Estimates, from a fitted model

ML-estimated forbidden gap [electron-volts]:
CrBi2I1.96Cl0.04O11 is 2.53
Na0.5Rb0.5I is 5.44
La3GdCd4O10 [Cm] is 3.50
Bi2Te7F8 is 1.56
Mn2LiH4I17S4 is 1.92
SrSiHgSe4 is 2.59
FeIn2MnS5 is 1.41
Cs2WO2.2I3.8 is 1.94